| Formula | Space group | Case | Theory | Formation energy [eV] |
|---|---|---|---|---|
| GaZrNbO6 | P321 | neutral Nb vacancy, Nb-rich | ML-DFT (r2SCAN) | 15.69 |
| C16H12O3 | P21, #4 | neutral V_O, O-rich | ML-DFT (r2SCAN) | 2.76 |
| CaAu4Ge2 | C2/m, #12 | neutral V_Au, Au-rich | ML-DFT (r2SCAN) | 0.53 |
| Sb2Te3 | P21/m, #11 | neutral V_Te, Te-rich | ML-DFT (r2SCAN) | 1.31 |
| ZnTeS2 | C2/m, #12 | neutral V_Te, Te-rich | ML-r2SCAN+rVV10 | 0.46 |
| BaRh9Si4 | I4/mcm, #140 | neutral V_Si, Si-rich | ML-DFT (r2SCAN) | 3.86 |
| CaB2Cu2O6 | I4/mmm | neutral Cu vacancy, Cu-rich | ML-DFT (r2SCAN) | 2.28 |
| Sc3SbTe6 | R3m, #160 | neutral V_Te, Te-rich | ML-r2SCAN+rVV10 | 2.03 |
| NiPu2ZrS5 | Cmc21, #36 | neutral V_Ni, Ni-rich | ML-r2SCAN+rVV10 | 0.43 |
| Pb3HfO5 | P21, #4 | neutral V_O, O-rich | ML-r2SCAN+rVV10 | 4.03 |
| Hf3ScN4 | Pm-3m, #221 | neutral V_Hf, Hf-rich | ML-DFT (r2SCAN) | 2.21 |
| LiCa3Cu | P-1, #2 | neutral V_Ca, Ca-rich | ML-DFT (r2SCAN) | 1.13 |
| Zr3MnCu2Ni2 | R-3m, #166 | neutral V_Mn, Mn-rich | ML-DFT (r2SCAN) | 1.49 |
| YMgRh4 | F-43m, #216 | neutral V_Rh, Rh-rich | ML-DFT (r2SCAN) | 1.59 |
| Ba13Hg2Te13 | I4/mmm, #139 | neutral V_Hg, Hg-rich | ML-DFT (r2SCAN) | 0.52 |
| Sn3As4 | P21/c, #14 | neutral V_As, As-rich | ML-r2SCAN+rVV10 | 1.41 |
| Sc6Cu2Ge | Immm, #71 | neutral V_Cu, Cu-rich | ML-DFT (r2SCAN) | 1.15 |
| Ge19S22 | Amm2 | neutral S vacancy, S-rich | ML-hybrid DFT (HSE06) | 1.60 |
| Na2BaGeO4 | I-42m, #121 | neutral V_Ge, Ge-rich | ML-DFT (r2SCAN) | 9.99 |
| RbHf4Al6SiN12 | P21 | neutral N vacancy, N-rich | ML-DFT (r2SCAN) | 4.25 |
| ThMg2In2 | Cmc21, #36 | neutral V_Th, Th-rich | ML-DFT (r2SCAN) | 2.46 |
| La11Co4Ge6 | C2/m, #12 | neutral V_La, La-rich | ML-DFT (r2SCAN) | 1.55 |
| La3Ag5Zn6 | Immm, #71 | neutral V_La, La-rich | ML-DFT (r2SCAN) | 2.75 |
| Ba2CoPtP2 | P-6m2, #187 | neutral V_P, P-rich | ML-DFT (r2SCAN) | 3.09 |